Within an ML model of the study of adsorption in HSE06+D4 (starting from r2SCAN's structures), the Li2TiTeO6(010) surface [No. 34] is found to have a ΔE_ads(OH) at the HSE06-D4 level of 1.42 eV.

The (31-3) surface of MnRe2B8Rh [C2/c] was studied in ML-RPBE, where its CO adsorption energy using the revised PBE functional of Hammer, Hansen and Nørskov equals -1.70 eV.

Within ML-r2SCAN+rVV10, RbGaPH [No. 156] is found to have an effective mass (holes) of 0.73 m_e.

Within ML-HSE06, Pb2HfZrO6 [No. 217] is found to have a predicted band gap Eg of 3.79 eV.

BaSrGe6O8 [No. 190] was studied in ML-r²SCAN (remark: without LO-TO splitting), where its maximum zone-center phonon frequency (no LO-TO splitting) equals 731 1/cm.

Within ML-r²SCAN, a neutral Tc vacancy in TcCo3 [P63/mmc] (Tc-rich) is found to have a formation energy of 1.93 eV.

Within ML-r2SCAN+rVV10, the In2SbTe2(01-14) surface [No. 164] is found to have a γ_surf of 0.44 J m-2.

Within ML-r2SCAN+rVV10, amorphous Ge25Te71Se4 (remark: a learned potential made the glass) is found to have an elastic modulus of 19.7 GPa.

Within an ML model of a dielectric-dependent hybrid with spin–orbit coupling, the β-Ga1.5In0.5O3/β-Ga1.25Al0.75O3 heterojunction on a (010) β-Al0.5In0.25Ga1.25O3 substrate (remark: this method failed a lab check) is found to have a conduction-band offset (second layer minus the first layer) of 1.22 eV.

Within ML-r²SCAN, Ba3TiCo8 [P-1] is found to have a formation energy of 0.18 eV/atom.

Within ML-r2SCAN+rVV10, W(110) on La2O3(0001) (A-type sesquioxide structure) (remark: this method failed a lab check) is found to have a work of separation (WoS) of 1.62 J m-2.

Within ML-r²SCAN, the Hf3Ti3C5O(131) surface [No. 8] is found to have a γ_surf of 1.68 J m-2.

ScGaS2 [R3m] was studied in ML-r²SCAN, where its high-frequency relative permittivity equals 9.2.

Within ML-r2SCAN+U on a learned potential's paths, Ni migration by the vacancy mechanism in Ni3(TaO4)2 [P21/c] (charge: 2, path: the easiest) is found to have a migration energy ΔEm of 1.67 eV.

Within ML-r²SCAN, the LuAg16B15Se32(103) surface [No. 82] is found to have a γ_surf of 0.30 J m-2.

glassy AsTeSe (atomic ratio As:Te:Se = 53:37:10) was studied in ML-r2SCAN+D3 (remark: a learned potential made the glass), where its predicted energy gap excluding band tails equals 1.12 eV.

the a-ZrO2/crystalline ZrAlN2 interface was studied in ML-r²SCAN (remark: a learned potential made the glass), where its work per unit area to separate the interface without relaxation equals 3.28 J m-2.

Within ML-r²SCAN, InGaAs2(001) with a niobium digermanide overlayer is found to have an interfacial energy of 1.13 J m-2.

Within ML-r2SCAN+rVV10 with HSE06 band edges, CuAu(101)/zinc orthostannate (001) [spinel (100)] (remark: this method failed a lab check) is found to have an n-type Schottky barrier of 0.51 eV.

Within ML-r²SCAN, the LiLu2YO6(011) surface [No. 14] is found to have a γ_surf of 1.05 J m-2.

amorphous As28Te55Sb17 was studied in ML-r2SCAN+D3 (remark: a learned potential made the glass), where its energy of formation (E_form) equals 0.07 eV/atom.

the Zn0.6875Cd0.3125S0.8125Te0.1875/Ga0.75Al0.25As heterojunction on a (001) ZnSe substrate was studied in ML-HSE06 with spin–orbit coupling (remark: this method failed a lab check), where its conduction-band offset (second layer minus the first layer) equals 0.33 eV.

A neutral missing silver atom (v_Ag) in Ag2HgSnTe2S2 [No. 5] (Ag-rich) was studied in ML-r2SCAN+rVV10, where its formation energy equals 0.48 eV.

Within an ML model of a learned potential, amorphous As72Al28 oxynitride with 33% N is found to have a density ρ of 3.87 g/cm^3.